Machine-learning estimates, not calculations

Compound; Symmetry; System; Functional; Remark; Result
α-Al2O3; -; zinc replacing an aluminum atom beside iron on the aluminum site; ML-HSE06; -; binding energy associated with Fe_Al(+1) + Zn_Al(-1) → Fe_Al–Zn_Al(0) 0.69 eV
bixbyite Sc2O3; -; Fe at a Sc site next to a Sc vacancy; ML-estimated HSE06; shallow levels aren't counted; transition level above valence band (0/-2) 1.84 eV
w-AlN; -; nearest-neighbor pair of a vacant N site and Sn replacing an Al atom; surrogate HSE06; shallow levels aren't counted; transition level for +1/0 relative to the VBM 3.33 eV
wurtzite BeO; -; Sb on interstitial sites carrying total charge +3; surrogate r2SCAN; -; migration barrier 2.47 eV
rutile TiO2; -; Sc_Ti substitutional defect with substitutional Si on the Ti site as its nearest neighbour; ML-estimated HSE06; -; binding energy (positive if they attract) (Sc_Ti(-1) + Si_Ti(0) → Sc_Ti–Si_Ti(-1)) 0.03 eV
Hf0.5Zr0.5O2 in hafnia's polar orthorhombic form, with Hf and Zr in alternate (001) planes; -; In on Zr's site next to interstitial Mn; ML-estimated HSE06; -; binding energy (positive if they attract) (In_Zr(-1) + Mn_i(-1) → In_Zr–Mn_i(-2)) 0.08 eV
GaP; F-43m; Zr(i) in the 0 charge state, zinc-blende; surrogate HSE06; -; migration enthalpy 1.59 eV
hexagonal La2O3; -; empty O lattice site with Co at an interstitial site as its nearest neighbour; surrogate HSE06; shallow levels aren't counted; transition level above valence band (+3/+2) 3.57 eV
SiC; F-43m; S_C bound to a nearest-neighbour C vacancy, q = 0, 3C; ML-r2SCAN; -; migration barrier 4.13 eV
wurtzite ZnO; -; complex of an interstitial Cu atom and Al at a site normally held by Zn at nearest-neighbour separation; ML-estimated HSE06; -; binding energy, neutral complex from neutral partners -0.55 eV
wurtzite GaN; P63mc; extra F atom between lattice sites next to an extra N atom between lattice sites; ML-predicted HSE06; -; binding energy of the pair in charge state -1 0.58 eV
β-Si3N4; -; complex of interstitial Fe and an extra, interstitial H atom; estimated HSE06; -; binding energy when E_F lies at the valence band's top -1.23 eV
fcc Pt; -; In_Pt-V_Pt pair; ML-r2SCAN; -; activation energy for migration 1.64 eV
CuAu-I ordered InGaAs2; -; complex of beryllium replacing a gallium atom and calcium substituting for gallium, an ordered alloy; ML-predicted HSE06; -; binding energy (positive if they attract) (Be_Ga(-1) + Ca_Ga(-1) + 2 h⁺ → Be_Ga–Ca_Ga(0)) 0.14 eV
rutile GeO2; P42/mnm; nearest-neighbor pair of Na substituting for Ge and a Cl_O substitution; ML-estimated HSE06; -; binding energy at E_F = the valence band's top 0.77 eV
zinc-blende GaAs; -; Ge_Ga-V_Ga pair; surrogate HSE06; -; E_B (neutral) 1.5 eV
bulk 2H-WS2; -; complex of one Ti atom in place of a host W atom and interstitial H at nearest-neighbour separation; ML-predicted HSE06; -; binding energy (positive if they attract) (Ti_W(-1) + H_i(+1) → Ti_W–H_i(0)) 0.93 eV
cubic BAs; -; interstitial Fe atom and Ba at a site normally held by B side by side; ML-estimated HSE06; -; binding energy at E_F = the conduction band's bottom 0.47 eV
cubic AlAs; -; complex of Cu in place of one Al atom and substitutional O on the As sublattice; estimated HSE06; -; binding energy in the neutral charge state 2.04 eV
diamond cubic Si; Fd-3m; Mg_Si substitution next to a Co atom at an interstitial site; ML-HSE06; -; association energy for Mg_Si(0) + Co_i(+1) → Mg_Si–Co_i(+1) 0.96 eV
c-BN; -; Ga on the B site paired with a La atom occupying a B site; ML-HSE06; shallow levels aren't counted; transition level above valence band (0/-1) 5.47 eV
bcc W; -; B on W moving with a neighbouring V_W; ML-estimated r2SCAN; -; migration barrier 1.82 eV
β-Ga2O3; -; F at an interstitial site next to Mg occupying one Ga site; surrogate HSE06; shallow levels aren't counted; +1/0 level, VBM-referenced 0.49 eV
HfO2; P21/c; Cr_int in the +2 charge state, monoclinic; ML-HSE06; -; migration barrier 2.83 eV
2H-WSe2; P63/mmc; complex of the Se vacancy and Li at a site normally held by W at nearest-neighbour separation; estimated HSE06; -; binding energy at E_F = mid-gap 1.49 eV
C; Fd-3m; nearest-neighbor pair of interstitial iron and a germanium atom occupying a carbon site; ML-estimated HSE06; shallow levels aren't counted; +1/0 level below the conduction band minimum 1.82 eV
ZrSiO4; I41/amd; Sn interstitial, q = +2, zircon-type; ML-r2SCAN; -; migration barrier 0.66 eV
monoclinic ZrO2; -; W in place of one Zr atom paired with a Li atom at an interstitial site; ML-estimated HSE06; -; pair binding energy (W_Zr(-1) + Li_i(-1) → W_Zr–Li_i(-2)) 0.51 eV
CaF2; Fm-3m; interstitial La atom in charge state +3, fluorite-type; surrogate r2SCAN; -; migration barrier 2.86 eV
germanium; -; nearest-neighbor pair of an O atom at an interstitial site and Sr in place of one Ge atom; estimated HSE06; shallow levels aren't counted; ε(-1/-2) − E_V 0.69 eV
ZnTe; -; Lu(Zn) diffusing via V(Zn) with charge -1, zinc-blende; ML-HSE06; -; diffusion barrier 1.48 eV
tetragonal SrTiO3; -; In atom occupying a Sr site paired with S replacing an O atom; ML-estimated HSE06; -; binding energy (Fermi level at the host's own trapped hole's level) 0.29 eV